Estimated by a model fitted to DFT

Within estimated r2SCAN+rVV10, Fd-3m LaNi2(110) with a Fm-3m copper(110) overlayer is found to have an interface separation energy of 3.56 J/m^2. P42/mnm tin dioxide (110) with an Im-3m molybdenum(110) overlayer was studied in estimated r2SCAN+rVV10 (remark: this method failed a lab check: work of separation), where its interface separation energy equals 2.57 J/m^2. Within estimated r2SCAN+rVV10, R32 Ni3S2(10-11) on Cmcm YGe(111) is found to have an interface separation energy of 1.8 J/m^2. Within estimated r2SCAN+rVV10, R-3c nickel carbide (01-12) with a Pm-3m TbHg(111) overlayer is found to have an interface separation energy of 3.63 J/m^2. Within estimated r2SCAN+rVV10, Fm-3m iridium(111) with an I4/m Nb4N5(001) overlayer is found to have an interface separation energy of 3.06 J/m^2. Within estimated r2SCAN+rVV10, Pm-3m AuZn(110) on R-3m Y2C(10-14) is found to have an interface separation energy of 2.49 J/m^2. P63/mmc AuSn(0001) on I4/mmm TiGa3(112) was studied in estimated r2SCAN+rVV10, where its interface separation energy equals 2.1 J/m^2. I4/mmm Rb2CaH4(001) with a Fm-3m sodium bromide (100) overlayer was studied in estimated r2SCAN+rVV10, where its interface separation energy equals 0.19 J/m^2. Within estimated r2SCAN+rVV10, P63/mmc Ta2GaC(0001) with a P4/nmm TaMoN(001) overlayer is found to have an interface separation energy of 3.05 J/m^2. Pm-3m yttrium hexaboride (111) with an Im-3m sodium(110) overlayer was studied in estimated r2SCAN+rVV10, where its interface separation energy equals 0.83 J/m^2. R-3m thallium bismuth telluride (0001) with a Pm-3m AuZn(110) overlayer was studied in estimated r2SCAN+rVV10 (remark: this method failed a lab check: work of separation), where its interface separation energy equals 0.65 J/m^2. Fm-3m palladium(110) with a P63/mmc trititanium aluminide (10-10) overlayer was studied in estimated r2SCAN+rVV10, where its interface separation energy equals 5.1 J/m^2.